At the ML-r²SCAN level, Ga8Sb4S3 in C2/m shows a ħω_p (r²SCAN) of 1.93 eV. According to ML-r²SCAN, In2Sc7 in R-3m has a bare plasma frequency ω_pl of 1.76 eV. According to ML-r²SCAN, Fe3NiSi in C2/m has a bare plasma frequency ω_pl of 4.47 eV. According to ML-r²SCAN, SrAl6In3NiSn in R3m has a bare plasma frequency ω_pl of 4.30 eV. According to ML-r²SCAN, Ti2Al9In6CuPt21 in P-1 has a bare plasma frequency ω_pl of 3.21 eV. At the ML-r²SCAN level, BaPdAs in P-6m2 shows a bare plasma frequency ω_pl of 4.34 eV. According to ML-r²SCAN, Hf6Hg4C5 in P-3m1 has a bare plasma frequency ω_pl of 3.72 eV. At the ML-r²SCAN level, CaMgTi in P-62m shows a bare plasma frequency ω_pl of 2.03 eV. According to ML-r²SCAN, Zr6Si11 in Amm2 has a bare plasma frequency ω_pl of 2.80 eV. At the ML-r²SCAN level, Zr6MgSn2 in P-62m shows a bare plasma frequency ω_pl of 2.77 eV. According to ML-r2SCAN+rVV10, PdIrTe6 in R-3 has a bare plasma frequency ω_pl of 3.95 eV. At the ML-r2SCAN+rVV10 level, RhTe2 in P21/m shows a bare plasma frequency ω_pl of 2.95 eV. According to ML-r2SCAN+rVV10, BaCaN in R3m has a bare plasma frequency ω_pl of 2.23 eV. At the ML-r²SCAN level, Fe3PdP4 in Pm shows a bare plasma frequency ω_pl of 2.34 eV. At the ML-r²SCAN level, SrAu5Ga in Immm shows a bare plasma frequency ω_pl of 5.10 eV. At the ML-r²SCAN level, Ta3Ir12Ge2 in Cm shows a bare plasma frequency ω_pl of 2.65 eV. According to ML-r²SCAN, ScGe5 in Cmmm has a bare plasma frequency ω_pl of 6.40 eV. At the ML-r2SCAN, from the Fermi surface level, SrGa3Ge in I4mm shows a direction-averaged plasma frequency of 5.37 eV. According to ML-r²SCAN, Sr5LaMg6 in Immm has a bare plasma frequency ω_pl of 3.03 eV. According to ML-r2SCAN+rVV10, SmY2S3 in Immm has a bare plasma frequency ω_pl of 6.21 eV. According to ML-r²SCAN, Fe2Al3B2N3 in C2/m has a bare plasma frequency ω_pl of 2.41 eV. At the ML-r²SCAN level, Zn2Ge in P63/mmc shows a bare plasma frequency ω_pl of 6.05 eV. At the ML-r2SCAN+rVV10 level, La4SiTe2S in P2/m shows a bare plasma frequency ω_pl of 3.03 eV. According to ML-r2SCAN, from the Fermi surface, ZrVNi in Cmcm has a direction-averaged plasma frequency of 2.86 eV. At the ML-r²SCAN level, Hf2Al7As5 in Pn-3 shows a bare plasma frequency ω_pl of 2.98 eV. According to ML-r²SCAN, Zr4MnZnInTe in P4/mmm has a bare plasma frequency ω_pl of 2.87 eV. At the ML-r²SCAN level, Nb8SnHgGe2C4 in Amm2 shows a bare plasma frequency ω_pl of 3.29 eV. According to ML-r²SCAN, LiPtIn2 in Fm-3m has a bare plasma frequency ω_pl of 7.16 eV. According to ML-r²SCAN, Fe3Al2Si4 in Cmcm has a ħω_p (r²SCAN) of 3.19 eV. At the ML-r²SCAN level, Nb4MgMn in P4/mmm shows a bare plasma frequency ω_pl of 4.08 eV. According to ML-r²SCAN, MgV4AlC2 in P-6m2 has a bare plasma frequency ω_pl of 2.98 eV. According to ML-r²SCAN, Ba4In3Ni in Imm2 has a bare plasma frequency ω_pl of 2.05 eV.